Under ambient conditions, Tb3Ni2B2N3 (I4/mmm) has an ML-estimated out-of-plane lattice constant of 12.20 Å.